Machine-learning estimates, not calculations

1. Fe3Al2Si4(010)/Co2FeAl(110): ML-r2SCAN+rVV10 ideal work of separation (W_sep) 3.43 J/m^2
2. NbAs(001)/TaRu(110): ML-r2SCAN+rVV10 ideal work of separation (W_sep) 5.11 J/m^2
3. LuIr2(100)/Cu3VS4(100): ML-r2SCAN+rVV10 (remark: this method failed a lab check: work of separation) ideal work of separation (W_sep) 2.25 J/m^2
4. Pm-3m HfRu(100) on P63mc Ru7B3(10-10): ML-r2SCAN+rVV10 ideal work of separation (W_sep) 5.31 J/m^2
5. TiO(20-1)/Cu(111): ML-r2SCAN+rVV10 ideal work of separation (W_sep) 2.4 J/m^2
6. NaLuS2(10-14)/Cu3VSe4(110): ML-r2SCAN+rVV10 ideal work of separation (W_sep) 0.81 J/m^2
7. IrGe(001)/V3S(110): ML-r2SCAN+rVV10 ideal work of separation (W_sep) 3.12 J/m^2
8. film of Rh(111) on C49-structured TiSi2(001): ML-r2SCAN+rVV10 (remark: this method has passed no lab check, and failed one on pairs that react) separation work 4.92 J/m^2
9. Cu2O(111)/SnS(100): ML-r2SCAN+rVV10 ideal work of separation (W_sep) 0.85 J/m^2
10. In6S7(001)/SrMg2N2(10-11): ML-r2SCAN+rVV10 ideal work of separation (W_sep) 0.5 J/m^2
11. P42/mnm CoGa3(001) on P-4m2 InGaAs2(100) [zincblende (110)]: ML-r2SCAN+rVV10 (remark: this method failed a lab check: work of separation) ideal work of separation (W_sep) 1.54 J/m^2
12. SnF3(111)/ZnTe(110): ML-r2SCAN+rVV10 ideal work of separation (W_sep) 0.2 J/m^2
13. I4/mcm Ta5Ge3(101) on I-4 Ti3Ge(101): ML-r2SCAN+rVV10 ideal work of separation (W_sep) 4.05 J/m^2
14. YGe(010)/Ni3B(010): ML-r2SCAN+rVV10 ideal work of separation (W_sep) 3.97 J/m^2
15. TaB2(10-11)/Na2PtO2(011): ML-r2SCAN+rVV10 (remark: this method failed a lab check: work of separation) ideal work of separation (W_sep) 0.71 J/m^2
16. R-3m CsICl2(01-12) on Pm-3m KTaO3(110): ML-r2SCAN+rVV10 ideal work of separation (W_sep) 0.46 J/m^2